# Properties predicted by machine learning for known or invented materials

## RhNi36Zn3O40 (space group P-1, No. 2)
ML-r2SCAN shifted to the HSE06 gap results
direct absorption onset at α = 1 μm⁻¹: 3.23 eV

## Ir2YGd2 (space group Cmmm, No. 65)
ML-DFT-r2SCAN results
N(EF): 0.548 per eV per atom